* K8As2Se9 (P-3m1, trigonal): ML-r²SCAN optical dielectric constant 3.87
* H2GeVO5 (P4/nmm, tetragonal): ML-r²SCAN+U and HSE06 optical dielectric constant 3.07
* Na2ZrSb2Se6 (C2/m, monoclinic): ML-r²SCAN high-frequency dielectric constant ε∞ (r2SCAN) 10.4
* Ca2P2S6 (P2_1/c, monoclinic): ML-r²SCAN high-frequency dielectric constant ε∞ (r2SCAN) 4.85